Rough figures, taken from calculations and perturbed at random

Calculations on a pair made of a Ga-for-Al substitution and a native O interstitial in alpha-alumina with approximate HSE yield an ε(0/2-) − E_v of 4.28 eV. With approximate HSE, we obtain for a N-for-O substitution in bixbyite yttrium oxide an ε(0/-) − E_v of 2.24 eV. With approximate HSE, we obtain for a pair made of a Li-for-Ga substitution and an interstitial Li atom in wurtzite gallium nitride an ε(0/-) − E_v of 0.84 eV. Calculations on a pair made of an Al-for-Sc substitution and a Sc monovacancy in cubic scandium oxide with approximate HSE (remark: the host may rearrange around Al_Sc–v_Sc(+2); the host may rearrange around Al_Sc–v_Sc(+1)) yield an ε(2+/+) − E_v of 1.05 eV.